Estimates for ideal, clean interfaces

surrogate r²SCAN+rVV10 run on rock-salt CdO(100) covered by monoclinic ZrO2(11-1) finished: separation work = 1.13 J/m^2